β-Al0.75In0.5Ga0.75O3/β-Ga2O3 heterojunction (substrate: β-Al0.5In0.25Ga1.25O3(−201)) | an ML model of a dielectric-dependent hybrid + spin-orbit coupling (remark: this method failed a lab check) | barrier height for electrons going from β-Al0.75In0.5Ga0.75O3 to β-Ga2O3: -0.27 eV
germanium disulphide (I-42d, no. 122), H interstitial (H(i)), in the growth that favours it most | ML-r2SCAN with HSE06 band edges (remark: further charges may be stable) | energy of defect formation with the Fermi level at the gap centre: 1.37 eV
Cd2GeP4 (Pnma), S on P's site, in the growth that favours it most | ML-r2SCAN with HSE06 band edges (remark: further charges may be stable) | energy of defect formation with the Fermi level at the gap centre: 0.81 eV
amorphous SiO2/HfO2 with an oxide layer of 75% Sr and 25% Ag | ML-r2SCAN (remark: a learned potential made the glass; this method failed a lab check; the HfO2 is largely crystalline) | ΔV_T: -1.247 V
ZnO(0001) with a Ru overlayer | ML-r2SCAN | interfacial energy σ: 2.61 J/m^2
amorphous Mg16.4Al12.7Si11.9O59.1 | ML-HSE06 (remark: a learned potential made the glass) | estimated band gap E_g including band-tail states: 5.21 eV
yttrium aluminium garnet (Pm, no. 6) | ML-r2SCAN | estimated E_gap: 5.27 eV
a-SiO2–crystalline MoV interface | ML-r2SCAN (remark: a learned potential made the glass) | rigid work of separation: 2.11 J/m^2
fluorine in iridium at 900 K | ML-r2SCAN | GB segregation free energy: -1.46 eV
amorphous P12.7Ta10.2Mg4.8Y4.1O68.2 | ML-r2SCAN+rVV10 (remark: a learned potential made the glass) | density: 4.84 g/cm³
BiAs3O6 (C2/m), (100) surface, from the bulk band edges | ML-r2SCAN+rVV10 | ionization potential (IP): 5.70 eV
Nb15MoO41 (C2), neutral O vacancy, O-rich | ML-r2SCAN | formation energy: 0.42 eV
Zn7CaS14O50 (P-1, no. 2) | ML-r2SCAN | electronic contribution to the dielectric constant: 2.59
germanium ditelluride (I-42d, no. 122) | ML-r2SCAN | high-frequency dielectric constant ε_∞ (r2SCAN): 10.9
amorphous germanium-arsenic-tellurium (46 at.% Ge, 19 at.% As and 35 at.% Te) | ML-r2SCAN with HSE06's shift (remark: a learned potential made the glass; this method failed a lab check) | estimated Tauc bandgap E_g: 0.38 eV
single-layer HfS2 supported on Au(110) | ML-r2SCAN+rVV10 | unrelaxed W_sep: 0.72 J/m^2